Predictions of a model fitted to DFT for materials that may not exist (not first-principles results):

ML-r2SCAN+U run on AlO4Y [C2/m], aluminum–yttrium anti-site defect pair, charge: 0 finished: formation energy of a close antisite pair = 2.8 eV
ML-r2SCAN+rVV10 with HSE06 band edges run on Na (110)–zircon-structured HfSiO4 (100) interface finished: Ec − EF at the interface = 1.6 eV
ML-r2SCAN run on LiTm(SO4)2 [P21/m] finished: elastic shear modulus = 30 GPa
ML-r2SCAN+rVV10 with HSE06 band edges run on ZnO (10-10) with a monoclinic MoO2 (10-1) overlayer (remark: this method failed a lab check) finished: Ec − EF at the interface = 0.3 eV
ML-r2SCAN with HSE06 band edges run on VPd3/Si (110) contact, with segregated Sr (remark: this method failed a lab check) finished: Ec − EF at the interface = 0.5 eV
ML-r2SCAN run on Ag2IrY3 [Cmmm] finished: formation enthalpy = -0.5 eV per atom
ML-r2SCAN with HSE06 band edges run on TiAl3 on c-BN(001) (remark: this method failed a lab check) finished: Ec − EF at the interface = 2.9 eV
ML-r2SCAN+rVV10 run on melt-quenched amorphous InSiTeSe (atomic ratio In:Si:Te:Se = 6:18:56:20) (remark: a learned potential made the glass) finished: material density = 4.7 g cm⁻³
ML-r2SCAN run on melt-quenched amorphous La18.6Si14.9Ti2.9O63.6 (remark: a learned potential made the glass) finished: static relative permittivity = 16
ML-r2SCAN run on W3Cd gate electrode on amorphous Al2O3, with 2 interfacial O atoms per nm² (remark: a learned potential made the glass) finished: rigid work of separation = 1.8 J/m^2
ML-r2SCAN run on IrSb2Ti4 [I4/mcm] finished: average linear thermal expansion coefficient at 300 K = 10 ×10⁻⁶ K⁻¹
ML-r2SCAN with HSE06's shift run on amorphous Fe45Ta43Bi12 oxide (remark: a learned potential made the glass; this method failed a lab check) finished: estimated Tauc gap = 4.2 eV
ML-r2SCAN run on Cu4DyPd [F-43m] finished: elastic shear modulus = 47 GPa
ML-HSE06 with spin–orbit coupling run on interface of Ge with AlGaAs (Al content 25%), pseudomorphic on In0.5625Al0.4375P(001) (remark: this method failed a lab check) finished: valence band offset Ev(Ge) − Ev(Al0.25Ga0.75As) = 0.7 eV
ML-r2SCAN run on Ba3HfV2O9 [P-3m1], (01-12) surface finished: vacuum work function = 3.1 eV
ML-r2SCAN run on Rh3Cr2Ga [P4/mmm], (100) surface finished: surface formation energy = 2.2 J/m^2